Estimates for ideal, clean interfaces

orthorhombic NiSi(001) with a trigonal ZrTe$_{2}$(0001) overlayer by estimated r2SCAN+rVV10 -> work of separation (WoS) 0.78 J/m²